Estimated by a model fitted to DFT

Formula & Theory & Remark & Result \\
\hline
Cu₂CdSnS₄ (001) [I-42m] with a ThGe (100) [Fm-3m] overlayer & surrogate r2SCAN+rVV10 & this method failed a lab check: work of separation & work of separation (WoS) 1.21 J/m^2 \\
Pnnm PtGe2(010) on I-42d AgGaTe2(110) & surrogate r2SCAN+rVV10 & this method failed a lab check: work of separation & work of separation (WoS) 1.06 J/m^2 \\
Pbcn V2C(010) on Fm-3m TiC(100) & surrogate r2SCAN+rVV10 & - & work of separation (WoS) 3.46 J/m^2 \\
ThGe (100) [Fm-3m] with a WP₂ (021) [Cmc2₁] overlayer & surrogate r2SCAN+rVV10 & - & work of separation (WoS) 1.81 J/m^2 \\
Mo₃B₂ (201) [P4/mbm] with a TmAu (110) [Pm-3m] overlayer & surrogate r2SCAN+rVV10 & - & work of separation (WoS) 3.29 J/m^2 \\
NaInS₂ (10-14) [R-3m] with a V₆Si₅ (011) [Ibam] overlayer & surrogate r2SCAN+rVV10 & this method failed a lab check: work of separation & work of separation (WoS) 1.27 J/m^2 \\
Pm-3m TiRu(111) on Pmmn Ag3Sn(001) & surrogate r2SCAN+rVV10 & - & work of separation (WoS) 3.27 J/m^2 \\
Al(111) on Sr-ended SrZrO3(101) (orthorhombic perovskite structure) & surrogate r2SCAN+rVV10 & this method failed a lab check: a work of adhesion's change between two substrates & interfacial cleavage energy 1.18 J/m^2 \\
Im-3m Ta(110) on F-43m InSb(111)B & surrogate r2SCAN+rVV10 & this method failed a lab check: work of separation & work of separation (WoS) 2.72 J/m^2 \\
CaF₂ (110) [Fm-3m] with a Ti₂N (210) [P4₂/mnm] overlayer & surrogate r2SCAN+rVV10 & this method failed a lab check: work of separation & work of separation (WoS) 0.91 J/m^2 \\
TlInS₂ (0001) [P6₃/mmc] with a MoSi₂ (110) [I4/mmm] overlayer & surrogate r2SCAN+rVV10 & this method failed a lab check: work of separation & work of separation (WoS) 0.86 J/m^2 \\
ZrTe (10-11) [P-6m2] with a W₅Si₃ (110) [I4/mcm] overlayer & surrogate r2SCAN+rVV10 & - & work of separation (WoS) 2.9 J/m^2 \\